Machine-learning estimates for real and hypothetical materials (not first-principles results).

a (0 0 1)-oriented V₉Sn₂S₁₆ surface in No. 2 was studied in ML-r²SCAN, where its OH adsorption energy using the regularized-restored SCAN (r²SCAN) functional equals 0.27 eV.
a (0 0 1)-oriented Sn₃Pt₂Zr surface in No. 115 was studied in ML-RPBE, where its adsorption energy of atomic hydrogen at the GGA-RPBE level equals -0.02 eV.
a (1 0 0)-oriented PtZrNi₄O₈ surface in No. 216 was studied in an ML model of the study of adsorption in HSE06+D4 (starting from r2SCAN's structures), where its ΔE_ads of H (HSE06-D4) equals -1.34 eV.
Within ML-RPBE, the (103) surface of Ta6Ti2V12GaHg3 in I4/mmm is found to have a ΔE_CO* (RPBE) of -2.63 eV.
a (3 1 1)-oriented ZrHf₂O₆ surface in No. 60 was studied in ML-RPBE, where its adsorption energy of atomic nitrogen at the GGA-RPBE level equals 1.94 eV.
The (0001) surface of FeCoPt in P63/mmc was studied in an ML model of the study of adsorption in HSE06 (starting from r2SCAN's structures), where its ΔE_ads(H₂O) at the HSE06 level equals -0.36 eV.
a (01-12)-oriented FeRhTb surface in No. 147 was studied in ML-RPBE, where its adsorption energy of atomic hydrogen at the GGA-RPBE level equals -0.63 eV.
a (1 1 0)-oriented Ga₄Os surface in No. 229 was studied in ML-r²SCAN, where its r²SCAN adsorption energy of S equals -1.36 eV.